Estimated by a model fitted to DFT

1. P4/mmm CuAu(101) on C2/m Al2O3(100): ML-predicted r²SCAN+rVV10 (remark: this method failed a lab check: work of separation) interface separation energy 0.6 J/m2
2. cubic SrMg(110)/cubic Nb(111) interface: ML-predicted r²SCAN+rVV10 interface separation energy 2.1 J/m2
3. cubic PrB6(111)/hexagonal WC(10-10) interface: ML-predicted r²SCAN+rVV10 interface separation energy 2.9 J/m2
4. interface between Ca(001) and Ga2O3(11−20) (corundum structure): ML-predicted r²SCAN+rVV10 (remark: this method failed a lab check: a work of adhesion's change between two substrates) work of interfacial separation per unit area 2.5 J/m2
5. tetragonal MoO2(101)/orthorhombic Ti3B4(001) interface: ML-predicted r²SCAN+rVV10 interface separation energy 3.3 J/m2
6. tetragonal MoSi2(110)/cubic GaAs(111)A interface: ML-predicted r²SCAN+rVV10 (remark: this method failed a lab check: work of separation) interface separation energy 1.5 J/m2
7. cubic PdSb2(111)/TiSi2(111) [Fddd] interface: ML-predicted r²SCAN+rVV10 interface separation energy 2.2 J/m2
8. Pnma TiB(001) on Pm-3m NiAl(110): ML-predicted r²SCAN+rVV10 interface separation energy 3.5 J/m2